Surrogate-model predictions

{"formula": "4H-SiC", "sg": "P63mc", "case": "N on Si's site next to interstitial Co", "xc": "estimated HSE06", "remark": "shallow levels aren't counted", "(2+/3+) CTL above the VBM [eV]": 0}
{"formula": "alpha-quartz silicon dioxide", "case": "F substitutional on O neighboring a Sc substitutional on Si (F_O–Sc_Si)", "xc": "ML-predicted HSE06", "remark": "shallow levels aren't counted", "(2-/0) CTL above the VBM [eV]": 6.56}
{"formula": "monoclinic hafnium dioxide", "sg": "P2_1/c, No. 14", "case": "Lu substitutional on Hf neighboring the O self-interstitial (Lu_Hf–O_i)", "xc": "estimated HSE06", "remark": "shallow levels aren't counted", "(1+/2+) CTL above the VBM [eV]": 0.26}
{"formula": "theta-aluminium oxide", "case": "Al on the O site neighboring a W substitutional on Al (Al_O–W_Al)", "xc": "ML-estimated HSE06", "remark": "shallow levels aren't counted", "(5+/7+) CTL above the VBM [eV]": 1.24}
{"formula": "sinoite (disilicon dinitride oxide)", "case": "Cl substitutional on N neighboring the Si vacancy (Cl_N–V_Si)", "xc": "surrogate HSE06", "remark": "shallow levels aren't counted", "(2-/0) CTL above the VBM [eV]": 3.54}
{"formula": "zinc(II) oxide", "case": "Cr at an interstitial site neighboring Cu at an interstitial site (Cr_i–Cu_i)", "xc": "ML-predicted HSE06", "remark": "shallow levels aren't counted", "(2+/3+) CTL above the VBM [eV]": 0.94}
{"formula": "gallium(III) nitride", "case": "In substitutional on Ga neighboring a Nb substitutional on Ga (In_Ga–Nb_Ga)", "xc": "ML-predicted HSE06", "remark": "shallow levels aren't counted", "(0/1+) CTL above the VBM [eV]": 2.72}
{"formula": "sphalerite (zinc(II) sulfide)", "case": "C substitutional on S neighboring H at an interstitial site (C_S–H_i)", "xc": "estimated HSE06", "remark": "shallow levels aren't counted", "(1-/0) CTL above the VBM [eV]": 0.81}
{"formula": "monoclinic zirconium oxide", "case": "Cl substitutional on O neighboring a Nb substitutional on Zr (Cl_O–Nb_Zr)", "xc": "surrogate HSE06", "remark": "shallow levels aren't counted", "(0/1+) CTL above the VBM [eV]": 4.07}
{"formula": "rhombohedral LaAlO3", "sg": "R-3c", "case": "Ge on Al's site next to Si on O's site", "xc": "estimated HSE06", "remark": "shallow levels aren't counted", "(0/1+) CTL above the VBM [eV]": 3.04}
{"formula": "2H-molybdenum(IV) sulfide", "sg": "P6_3/mmc, No. 194", "case": "F substitutional on S neighboring an Y substitutional on Mo (F_S–Y_Mo)", "xc": "ML-predicted HSE06", "remark": "shallow levels aren't counted", "(1-/0) CTL above the VBM [eV]": 0.4}
{"formula": "bixbyite indium sesquioxide", "sg": "Ia-3, No. 206", "case": "S substitutional on O neighboring the In vacancy (S_O–V_In)", "xc": "ML-HSE06", "remark": "shallow levels aren't counted", "(1+/2+) CTL above the VBM [eV]": 1.9}